Values estimated by a neural network for possibly hypothetical materials (not simulated directly).

As3OZr5 in P6_3/mcm, No. 193 / ML-DFT (r2SCAN) / plasma frequency 2.65 eV
Im-3m Na(110) on P21/m HfSe3(001) / ML-r2SCAN+rVV10 (remark: this method failed a lab check) / work of separation 1.21 J/m²